Values estimated by a neural network for real and hypothetical materials (not simulated directly):

amorphous Si93Al7 oxynitride with 11% N
functional: ML-r2SCAN
remark: a learned potential made the glass
formation energy: -2.67 eV/atom

amorphous La0.48Si0.3Al0.22O1.65
functional: ML-r2SCAN
remark: a learned potential made the glass
formation energy: -3.40 eV/atom

amorphous As10Ge41S38Si11
functional: ML-r2SCAN+D3
remark: a learned potential made the glass
formation energy: -0.17 eV/atom

amorphous As21Ga7Si19Te53
functional: ML-r2SCAN+D3
remark: a learned potential made the glass
formation energy: 0.02 eV/atom

amorphous Ge18Si32Te50
functional: ML-r2SCAN+D3
remark: a learned potential made the glass
formation energy: 0.06 eV/atom

amorphous Si85Sr9Ta6 oxide
functional: ML-r2SCAN
remark: a learned potential made the glass
formation energy: -2.96 eV/atom

amorphous As22Ge17Te33Se28
functional: ML-r2SCAN+D3
remark: a learned potential made the glass
formation energy: 0.00 eV/atom

amorphous As22Ge11S67
functional: ML-r2SCAN+D3
remark: a learned potential made the glass
formation energy: -0.12 eV/atom